compound  symmetry  case  method  remark  result
AgIrO2  No. 166  -  ML-r2SCAN meta-GGA  -  static k value 11.1
amorphous Si0.48Zn0.35Hf0.17O1.65  -  -  ML-r²SCAN+rVV10  a learned potential made the glass  formation energy -2.73 eV/atom
SrZrSb2  I41/amd  -  ML-r2SCAN meta-GGA  -  predicted electronic band gap 0.00 eV
Na2MnCl4  No. 62  300 K  ML-r²SCAN+U  -  phonon thermal conductivity of the isotopically pure crystal 0.92 W/mK
ZrMo2/AlGaN2 (10-10)  -  -  ML-r²SCAN with HSE06 band edges  this method failed a lab check  n-type Schottky barrier 1.65 eV
SrZn2Ti2O7  No. 63  V_Sr, at the allowed chemical potentials that minimize its formation energy  ML-r²SCAN with HSE06 band edges  further charges may be stable  defect formation energy at mid-gap 1.40 eV
face-centered cubic Mg  -  Cu at infinite dilution  ML-r2SCAN meta-GGA  -  enthalpy of solution from the pure element 0.32 eV
Al0.8125Ga0.1875As0.125Sb0.875/Al0.0625In0.9375P heterojunction on GaSb(001)  -  -  ML-HSE06+SOC  this method failed a lab check  valence-band edge of Al0.8125Ga0.1875As0.125Sb0.875 above that of In0.9375Al0.0625P 0.44 eV
amorphous Al61P39 oxide  -  -  ML-r²SCAN+rVV10  a learned potential made the glass  elastic modulus (E) 88 GPa
(11-1) SbSe6IF6 surface  No. 13  from the bulk band edges  ML-HSE06 hybrid DFT  -  ionisation energy 7.32 eV
Fe10Ir7Rh7  No. 123  V_Fe×, iron-rich environment  ML-r2SCAN meta-GGA  -  energy of formation 1.90 eV
In7SnSe11  Immm  -  ML-r²SCAN+rVV10  -  compression modulus 54 GPa
Be3ZnPo4  P3m1  -  ML-r²SCAN+rVV10  -  compression modulus 48.8 GPa
TiN (100)/1L-Bi2Te3 contact  -  -  ML-r²SCAN+rVV10 with HSE06 band edges  this method failed a lab check  n-type Schottky barrier -0.89 eV
interface between Cr (110) and Sc2Si2O7 (111)  -  -  ML-r²SCAN+rVV10  this method failed a lab check  work of interfacial separation per unit area 1.67 J/m^2
interface between TiAl (101) and Pt2Si (112)  -  -  ML-r²SCAN+rVV10  this method failed a lab check  work of interfacial separation per unit area 3.74 J/m^2
Zr2WO7  P21  -  ML-r²SCAN+rVV10  -  formation energy per atom -3.17 eV/atom
P6/mmm TiB2(0001) on C2/c LaNbO4(110)  -  -  ML-r²SCAN+rVV10 with HSE06 band edges  this method failed a lab check  n-type Schottky barrier 0.99 eV
BiInCr2O6  No. 33  300 K  ML-r²SCAN+U  -  phonon thermal conductivity of the isotopically pure crystal 3.7 W/mK
YAl3(BO3)4  No. 155  Si_Al  ML-HSE06 hybrid DFT  further charges may be stable  transition level ε(0/-1) measured from the VBM 6.70 eV
In2FeF9  No. 150  -  ML-r2SCAN meta-GGA  -  high-frequency dielectric constant ε∞ 2.32
CaIn2P2 (10-10) (P63/mmc)/RbSmS2 (0001) (R-3m) stack  -  -  ML-r²SCAN+rVV10  this method failed a lab check  interface separation energy 0.44 J/m^2
(111) FeSi2 surface  No. 70  -  an ML model of the study of adsorption in HSE06+D4 (starting from r²SCAN's structures)  -  adsorption energy ΔE_O calculated with HSE06+D4 -0.89 eV
monolayer phosphorene on Ti3C2Cl2  -  -  ML-r²SCAN+rVV10 with HSE06 band edges  this method failed a lab check  n-type Schottky barrier 0.72 eV